Surrogate-model predictions

1. m-HfO2, P on the Hf sublattice and one Mn atom in an interstitial position side by side: ML-predicted HSE06 (remark: shallow levels aren't counted) ε(+6/+5) above the valence band maximum 0.54 eV